Ho2Te3 (C2/m), (100) surface by ML-r2SCAN+rVV10 (remark: 4f levels left out) -> ionization potential 5.4 eV
Fe2ZrSi (Cmcm, no. 63) by ML-r2SCAN -> intraband plasma frequency 2.4 eV
cubic NpPd3 by ML-r2SCAN -> shear modulus 54 GPa
Pm-3m SrMg(100) on P-3m1 Pr2O2Se(0001) by ML-r2SCAN+rVV10 (remark: this method failed a lab check) -> ideal work of separation (W_sep) 0.9 J/m^2
monoclinic InGa3N4 (010) [wurtzite (11-20)]/tetragonal AlInAs2 (100) [zincblende (110)], coincidence cell 2 by ML-r2SCAN+rVV10 with HSE06 band edges -> VBO (film − the substrate) -1.1 eV
a-Mg0.59Al0.25Si0.16O1.285 by ML-r2SCAN (remark: a learned potential made the glass) -> predicted E_gap (incl. tail states) 3.8 eV
Li3Mg2Be2Al3S10 (P2_1, no. 4) by ML-r2SCAN, without spin-orbit coupling, over all directions -> average electron effective mass 0.5 m_0
CaAg2SnSe4 (I222, no. 23), vacancy on the Ca sublattice (VCa) by ML-HSE06 (remark: further charges may be stable) -> (0/−1) CTL above the VBM 0.0 eV
In0.3125Ga0.6875N/Al0.875Ga0.125N on Mg0.375Zn0.625O(10−10) by ML-HSE06+SOC (remark: this method failed a lab check) -> CBO (second layer − the first layer) 1.6 eV
a-La0.71Si0.25Y0.04O1.625 by an ML model of a learned potential -> specific mass 5.4 g/cm3
zirconium tin carbide (P6_3/mmc, no. 194) by ML-r2SCAN+rVV10 -> predicted bandgap 0.0 eV
Tl3Ba2NpS6 (C2/m, no. 12) by ML-HSE06 -> predicted bandgap 1.3 eV
crystalline Ru3Ir/amorphous ZrO2 interface by ML-r2SCAN (remark: a learned potential made the glass; this method failed a lab check) -> effective work function (EWF) 4.7 eV
cubic Ti2C (111) grown on trigonal SnS2 (0001) by ML-r2SCAN+rVV10 (remark: this method failed a lab check) -> ideal work of separation (W_sep) 4.2 J/m^2
a-Ti0.64B0.36O1.82 by ML-r2SCAN (remark: a learned potential made the glass) -> static k value 17
a-Ba0.74Al0.26OxNy (N/(N+O) = 0.64) by ML-r2SCAN with HSE06's shift (remark: a learned potential made the glass; this method failed a lab check) -> predicted E_Tauc 2.4 eV